Predictions of a model fitted to DFT for real and hypothetical materials:

rhombohedral Na3CoN6O12 (space group R-3); ML-r2SCAN+U; shear elastic modulus: 17.4 GPa
orthorhombic ScPdZnF7 (space group C2221); ML-r2SCAN meta-GGA; shear elastic modulus: 29.5 GPa
Ag(100)/monolayer BiOI; ML-r2SCAN+rVV10; unrelaxed separation energy per unit area: 0.50 J m-2
amorphous 72.6GeO2-27.4Ta2O5 (mol%); an ML model of a learned potential; density: 4.80 g/cm^3
orthorhombic Zr3Li14K2O14 (space group Immm); ML-r2SCAN meta-GGA (remark: without LO-TO splitting); maximum zone-center phonon frequency (no LO-TO splitting): 757 cm^-1
Cu6GeWS8 (space group P63mc); ML-HSE06 hybrid DFT; enthalpy of formation: -0.51 eV atom⁻¹
Si0.7Hf0.3O2/InGaAs2 interface; ML-r2SCAN with hybrid band edges (remark: a learned potential made the glass; this method failed a lab check); electron tunneling barrier: 4.18 eV
triclinic Mg3Mn2GeBi4(-112) (space group P1); ML-r2SCAN meta-GGA; work function: 4.23 eV
trigonal GaSiO3 (space group P-31m), missing O atom, defect formation energy minimized over growth conditions; ML-r2SCAN with HSE06 band edges (remark: further charges may be stable); energy of defect formation with the Fermi level at the gap centre: 2.21 eV
stranskiite (CuZn2As2O8), (110) surface plane, from the bulk band edges; ML-r2SCAN meta-GGA; IP: 7.57 eV
orthorhombic Mg3HgTe4 (space group P212121); ML-r2SCAN+rVV10; bulk modulus K: 38.1 GPa
amorphous 41GeO2-37.9SiO2-18.5TeO2-2.6Y2O3 (mol%); ML-r2SCAN+rVV10 (remark: a learned potential made the glass); formation energy per atom (E_form): -2.17 eV atom⁻¹
a-Ge42As13Si5Se40; ML-HSE06 hybrid DFT (remark: a learned potential made the glass); estimated band gap E_g excluding band-tail states: 1.72 eV
W with Sb in solid solution (800 K); ML-r2SCAN meta-GGA; Gibbs free energy of grain boundary segregation: -1.81 eV
Li7Ge2B3O12 (space group I-4), (121) surface; ML-r2SCAN meta-GGA; γ_surf: 1.07 J m-2
monoclinic Gd3HSeS2I2 (space group P21/c); ML-rev-vdW-DF2; estimated band-gap energy: 1.85 eV
Sr2PbZr3O9 (space group Pnma); ML-HSE06 hybrid DFT; high-frequency dielectric constant: 4.48
Mo (space group Im-3m), dilute Ru solute; ML-r2SCAN meta-GGA; dissolution energy from the elemental solute: 0.60 eV
InGaAs (62.5% In)/In0.3125Al0.0625Ga0.625As0.8125P0.1875 heterojunction grown on InP(110); ML-HSE06 + spin-orbit coupling (remark: this method failed a lab check); CBO (In0.3125Al0.0625Ga0.625As0.8125P0.1875 − In0.625Ga0.375As): 0.13 eV
TlCd(IO2)3 (space group R3), interstitial Tl; ML-DD-RSH-CAM (remark: further charges may be stable); (+/0) thermodynamic transition level above the valence band edge: 3.41 eV
LaPt2 on an InGaAs2(110) substrate; ML-r2SCAN meta-GGA; interfacial energy γ: 0.18 J m-2
C4H12Cl3Cu4O2Rh (space group P-1); ML-r2SCAN+rVV10; enthalpy of formation: -0.38 eV atom⁻¹
rhombohedral Sn2Ca5Ge3Te10 (space group R3m), vacancy-mediated Ca self-diffusion, ion charge: 2, path: the easiest; ML-r2SCAN+rVV10 on a learned potential's paths; E_mig: 1.25 eV
triclinic Sn16Cu47Mn (space group P1); ML-r2SCAN meta-GGA; shear elastic modulus: 42.2 GPa
monoclinic Ca2Ge3O8 (space group C2/m); ML-HSE06 hybrid DFT; estimated band-gap energy: 5.03 eV
a-As26Ag30Se44; ML-r2SCAN+rVV10 (remark: a learned potential made the glass); modulus of elasticity in tension: 30.6 GPa
InGaP (25% In)/InGaSb (43.75% In) heterojunction grown on AlAs0.1875P0.8125(001); ML-HSE06 + spin-orbit coupling (remark: this method failed a lab check); CBO (In0.4375Ga0.5625Sb − In0.25Ga0.75P): -0.55 eV
Dy3Lu3Pd2S7O20 (space group P-1); ML-HSE06 hybrid DFT (remark: 4f levels left out); estimated band-gap energy: 2.56 eV
orthorhombic InNi2Ca2(011) (space group Immm); ML-r2SCAN meta-GGA; work function: 2.89 eV
monoclinic Ca2P2S6 (space group P21/c), N dopant on a S site, defect formation energy minimized over growth conditions; ML-r2SCAN with HSE06 band edges (remark: further charges may be stable); energy of defect formation with the Fermi level at the gap centre: 1.52 eV
cubic Ni2Ca6O(111) (space group Fm-3m); ML-r2SCAN meta-GGA; work function: 3.09 eV
orthorhombic Cu4Lu3Ge4 (space group Immm), neutral missing Lu atom, Lu-rich conditions; ML-r2SCAN meta-GGA; E_form: 3.77 eV